Estimates, from a fitted model

Columns: ML-estimated effective electron mass [m₀]; ML-estimated elastic modulus E [GPa]; ML-estimated average atomic volume [Å³ per atom]
BaErTi₂GaO₈ = 1.8 173 12.62
Dy2Mn3As4 = 0.9 97 20.7
Na₃BCl₆ = 0.9 20.5 23.2
CsTaS₃ = 0.49 32.4 27.7
Pb0.97Eu0.03O = 0.44 44.2 19.68
Cd₁.₄₅Lu₁.₀₅Tm₀.₀₅Sn₀.₄₅O₄ = 0.32 149 13.09
ZnP₀.₂As₁.₈ = 0.20 85 22.7
Pb₀.₉₇Eu₀.₀₃Te = 0.060 59 33.3
Cu₁.₉Ni₀.₁O (Pn3̄m) = 1.1 28.1 12.67
Tl₃As₁₁ = 0.28 36.5 25.4
NaMg4P3 = 0.45 72 21.5
Cd₁.₄₅Nd₀.₁InSn₀.₄₅O₄ (Fd3̄m) = 0.22 134 13.19
F6Rb2Ru (C2/m) = 49 32.5 16.60
CaZrInN₃ = 0.55 227 13.45
Cd₁.₄₅In₁.₁Sn₀.₄₅O₃.₂₅S₀.₇₅ = 0.19 112 14.86
Li₃DyAs₂ = 0.37 105 17.61
Cs₆LiZnSb₃ = 0.33 16.2 42.5
CuKVO₄ = 7.6 67 14.07
BaBi₂O₄ = 0.75 46.0 19.15
MgTiSe3O12 = 3.3 85 13.46
K2Be3Cd2Sb4 = 0.34 48.2 25.6
Pr₂Se₀.₇S₂.₃ = 0.48 90 24.6